orthorhombic Ag$_2$CaSiS$_4$ (space group I222) by ML-r2SCAN meta-GGA => hole mass 0.42 m_e
monoclinic Cs$_4$OF$_2$ (space group Cm) by ML-r2SCAN+rVV10 => hole mass 6.8 m_e
orthorhombic Rb$_2$CdC$_2$O$_6$ (space group C222$_1$) by ML-r2SCAN meta-GGA => hole mass 4.5 m_e
cubic Y$_2$KMoBr$_6$ (yttrium potassium molybdenum bromide) (space group Fm$\bar{3}$m) by ML-r2SCAN+U+rVV10 => hole mass 2.81 m_e
monoclinic C$_{10}$H$_{16}$B$_2$W$_2$O$_2$ (space group C2/c) by ML-r2SCAN+rVV10 => hole mass 8.0 m_e
monoclinic C$_5$H$_5$MgO$_4$S (space group C2/m) by ML-r2SCAN+rVV10 => hole mass 5.0 m_e
Cs2AlHF4 (space group Pnma) by ML-r2SCAN meta-GGA => hole mass 11.9 m_e
monoclinic CaAgF$_5$ (calcium silver fluoride) (space group C2/c) by ML-r2SCAN meta-GGA => hole mass 2.02 m_e
Ba2Mg2Sc2Cd6O13 (space group P31m) by ML-r2SCAN meta-GGA => hole mass 2.87 m_e
AgNaGeO3 (space group Pna21) by ML-r2SCAN meta-GGA => hole mass 5.4 m_e
tetragonal Cs$_2$RbSr$_2$F$_7$ (cesium rubidium strontium fluoride) (space group I4/mmm) by ML-r2SCAN meta-GGA => hole mass 6.9 m_e
triclinic Li$_2$MgSnSe$_4$ (lithium magnesium tin selenide) (space group P$\bar{1}$) by ML-r2SCAN+rVV10 => hole mass 1.13 m_e